# Values estimated by a neural network for possibly hypothetical materials

OsCr/a-Al$_2$O$_3$ by ML-DFT (r2SCAN) (remark: a learned potential made the glass) => unrelaxed work of adhesion 2.29 J/m²